ML-r2SCAN+rVV10 with HSE06 band edges predicts that the Pt(100)–1L-MoTe₂ interface (remark: this method failed a lab check) has an electron barrier of 0.82 eV.
ML-r2SCAN+rVV10 with HSE06 band edges gives the Pd(110)–1L-SnS interface (remark: this method failed a lab check) an electron barrier of 0.95 eV.